Machine-learning estimates for real and hypothetical materials (not simulated directly)

Li2CdSnS4 (C2221), temperature: 300 | ML-r2SCAN+rVV10 | isotope-pure κ_ph at T = 300 K, averaged over directions (BTE, r2SCAN): 4.6 W/mK
monoclinic Sr5Nb2SnP2O17 (No. 15), temperature: 300 | ML-r2SCAN | isotope-pure κ_ph at T = 300 K, averaged over directions (BTE, r2SCAN): 1.47 W/mK
Y6MoO12 (R-3) | ML-r2SCAN | isotope-pure κ_ph at T = 300 K, averaged over directions (BTE, r2SCAN): 3.8 W/mK
monoclinic KInSb4 (No. 5), temperature: 300 | ML-r2SCAN+rVV10 | isotope-pure κ_ph at T = 300 K, averaged over directions (BTE, r2SCAN): 0.99 W/mK
orthorhombic MgCdMnTe3 (No. 71) | ML-r2SCAN+rVV10 | isotope-pure κ_ph at T = 300 K, averaged over directions (BTE, r2SCAN): 1.75 W/mK
AlF3 (Pnma) | ML-r2SCAN | isotope-pure κ_ph at T = 300 K, averaged over directions (BTE, r2SCAN): 14.0 W/mK
SrCu4O3 (C2/m) | ML-r2SCAN | isotope-pure κ_ph at T = 300 K, averaged over directions (BTE, r2SCAN): 2.19 W/mK
Sr6Sb3P (P21/c), temperature: 300 | ML-r2SCAN+rVV10 | isotope-pure κ_ph at T = 300 K, averaged over directions (BTE, r2SCAN): 0.67 W/mK
orthorhombic CdSb2 (No. 33), temperature: 300 | ML-r2SCAN | isotope-pure κ_ph at T = 300 K, averaged over directions (BTE, r2SCAN): 3.21 W/mK
rhombohedral Rb2TiI6O18 (No. 148), at T = 300 K | ML-r2SCAN | isotope-pure lattice thermal conductivity (LTC): 1.19 W/mK
monoclinic Tm2CuAl4O10 (No. 14), at T = 300 K | ML-r2SCAN | isotope-pure lattice thermal conductivity (LTC): 5.8 W/mK
triclinic HgHfBr6 (No. 1), at T = 300 K | ML-r2SCAN+U+rVV10 | isotope-pure lattice thermal conductivity (LTC): 0.41 W/mK
triclinic SiNi5TeHO11 (No. 2), at T = 300 K | ML-r2SCAN+U | isotope-pure lattice thermal conductivity (LTC): 7.9 W/mK
monoclinic Ba12Sr21MnH14N19 (No. 12) | ML-r2SCAN | isotope-pure κ_ph at T = 300 K, averaged over directions (BTE, r2SCAN): 1.43 W/mK
monoclinic zirconium pyroarsenate (No. 15), at T = 300 K | ML-r2SCAN | isotope-pure lattice thermal conductivity (LTC): 5.2 W/mK
trigonal Te3I (No. 152), temperature: 300 | ML-r2SCAN+rVV10 | isotope-pure κ_ph at T = 300 K, averaged over directions (BTE, r2SCAN): 0.66 W/mK
Ba13Fe2Si3AsP13 (P-1), at 300 K | ML-r2SCAN | isotope-pure lattice thermal conductivity (LTC): 1.21 W/mK
CaFeP4O12 (C2/c), at 300 K | ML-r2SCAN+U | isotope-pure lattice thermal conductivity (LTC): 1.23 W/mK
orthorhombic CsNaF2 (No. 63), at T = 300 K | ML-r2SCAN | isotope-pure lattice thermal conductivity (LTC): 1.60 W/mK
Pu2Te4As6O27 (Cc), at 300 K | ML-r2SCAN | isotope-pure lattice thermal conductivity (LTC): 1.43 W/mK
orthorhombic SrCaSn2O6 (No. 26), at T = 300 K | ML-r2SCAN | isotope-pure lattice thermal conductivity (LTC): 4.8 W/mK
orthorhombic lanthanum orthoantimonate (No. 65), temperature: 300 | ML-r2SCAN | isotope-pure κ_ph at T = 300 K, averaged over directions (BTE, r2SCAN): 9.9 W/mK
monoclinic Ag2CuPO4 (No. 14), at T = 300 K | ML-r2SCAN | isotope-pure lattice thermal conductivity (LTC): 0.80 W/mK
gunningite (ZnSO4·H2O), at T = 300 K | ML-r2SCAN | isotope-pure lattice thermal conductivity (LTC): 2.22 W/mK